Ba2LaMn3As7 (barium lanthanum manganese arsenide) (Imm2, No. 44); ML-r²SCAN, quasi-harmonic to first order; mean linear thermal expansion coefficient at 300 K from r2SCAN: 14.7 ppm/°C
Bi2Se2Te (Pnma), (201) surface; ML-r²SCAN+rVV10; ionization potential (IP): 5.31 eV